Machine-learning estimates for materials that may not exist (not first-principles results):

Hf2Ni2Ag2InMg (space group P-4m2) | ML-r2SCAN | Young's modulus: 122 GPa
Ti2Pt4Al3 (space group P-3m1) | ML-r2SCAN | highest plasma frequency: 3.2 eV
Co2Hf2TaC5 (space group Cm) | ML-r2SCAN | volume: 11 Å³/atom
AlN(0001)A (P6_3mc) on top of CaHCl(001) (P4/nmm) | ML-r2SCAN+rVV10 | interface dipole: -0.4 eV
Hf2Al2V6Ni9Sn (space group P-3m1) | ML-r2SCAN | spin polarisation of current: 0 %
Mg2Sc7Mo6Os3Pd3 (space group I4/mmm) | ML-r2SCAN | permittivity at 633 nm (ε1): 0
Li3Sc3TiSe8 (space group R-3m) | ML-r2SCAN | highest longitudinal phonon frequency at gamma: 326 cm-1
orthorhombic Bi2CuYSe5 (space group Cmc2_1) | ML-r2SCAN+rVV10 | hole density of states mass: 1.3 m_e